Values estimated by a neural network for real and hypothetical materials:

| formula | symmetry | theory | formation energy per atom [eV per atom] |
|---|---|---|---|
| Be3Pd29Ge4 | Cm, #8 | ML-r²SCAN | -0.31 |